Estimates, from a fitted model

# ML-estimated elastic constant c12 [GPa]; ML-estimated formation energy [eV per atom]; ML-estimated melting temperature [K]; ML-estimated bulk modulus [GPa]
Ni2LuSb: 106 -0.66 1700 130
Ca0.081Mg0.0621Al1.9Fe2.925Co0.0069Si3O12: 111 -2.8 1700 180
Ti1.51Si0.49: 93 -0.51 2000 130
Mo3As7: 92 -0.27 1600 150
ScTl: 61 -0.43 1500 68
Zn0.7178Mn0.0222Fe0.18Mg0.08Al1.99O4: 170 -3.1 2000 210
Rb2GeC3O9: 29.2 -1.8 920 46
Ga0.016Al0.784Co6.32W0.88: 170 -0.10 1500 210
TlRbBr2: 7.9 -1.4 730 15
KMg10: 16.0 0.00 830 30
GdRhHg5: 60 -0.33 990 73
HoBi5Ir: 41.5 -0.37 1000 65
YZr2: 52 -0.06 1700 67
Ti(WO4)2: 74 -2.5 1600 79
Pb3MgNb2S9: 29.1 -0.9 1200 45
CrH2: 43.7 -0.05 970 100
Ce33Co13B18C34: 76 -0.56 1800 120
KAgSO4: 37.2 -1.6 900 42
Zn0.92Co0.08: 70 -0.09 850 90
Mg3Pd2Ga: 58 -0.59 1100 90
Mo1.4Pt2.6: 218 -0.29 2100 280
LaZr3F15: 47.2 -4.1 1100 57
CsYbF4 (I41/a): 17.8 -3.9 1300 39
Cs4Li3Pt2I15: 8.9 -1.0 680 12
Rb5TiBr9: 8.1 -1.8 750 12
NdEr2AlCd2Ge3: 51 -0.66 1500 80
Os0.25Ni0.75: 206 0.05 1700 250
Sr3Hf6N10: 99 -1.8 2600 170
Li6Tl12SiO23: 75 -1.3 1200 100
Nb0.74Mo0.26: 142 -0.07 2500 190
Pt0.7Rh0.3: 225 0.02 1900 270
CaCrSeO3 (I41/amd): 55 -2.2 1700 90